Estimates from a network trained on simulations for real and hypothetical materials (not calculations)

[ML-hybrid DFT (HSE06)] GaSe₂H (Cc, No. 9): electronic permittivity = 5.43
[ML-DFT (r2SCAN)] fcc palladium, dilute Si impurity: heat of solution from its element = -1.83 eV